crystal & space group & case & method & remark & result \\
\hline
ZnTiSn & #189 & - & ML-r²SCAN & - & reflectivity at 633 nm 52.8 % \\
K$_3$Ca$_2$BiO$_6$ & #70 & - & ML-r²SCAN & - & elastic stiffness constant C$_{66}$ 48.3 GPa \\
BaRu$_4$O$_6$ & #123 & - & ML-r²SCAN & - & Poisson's ratio ν 0.291 \\
Na$_3$Bi$_3$Te$_2$SeO$_3$ & #143 & - & ML-HSE & - & estimated direct band gap with SOC 1.06 eV \\
WMoS$_4$ & #35 & N substituting for S ($\mathrm{N_{S}}$), defect formation energy minimized over growth conditions & ML-r2SCAN+rVV10 with HSE06 band edges & further charges may be stable & formation energy (charge -1, Fermi level at VBM) 1.73 eV \\
Gd$_5$Au$_2$Bi & #140 & - & ML-r²SCAN & - & degree of spin polarization of the current 2 % \\
yttrium fluoride & #176 & Zr substituting for Y ($\mathrm{Zr_{Y}}$) & ML-HSE & further charges may be stable & trap depth E$_c$ − E$_t$ (+1/0) 2.75 eV \\
F-43m ZnS(100) on F-43m AlAs(110) & - & - & ML-r2SCAN+rVV10 & - & interface dipole 0.06 eV \\
ZnInGaTe$_3$S & #1 & - & ML-r2SCAN+rVV10 and r2SCAN & - & max. longitudinal piezo coefficient e 0.21 C/m² \\
Sr3LaAl8 & P3m1 & - & ML-r²SCAN & - & reflectivity at 650 nm 59.0 % \\
dysprosium vanadate & #15 & - & ML-r²SCAN & - & elastic stiffness constant C$_{12}$ 83 GPa \\
RhRu$_2$Ga$_8$ & #10 & - & ML-r²SCAN & - & ρλ figure of merit along the worst transport axis 49.0 ×10⁻¹⁶ Ω m² \\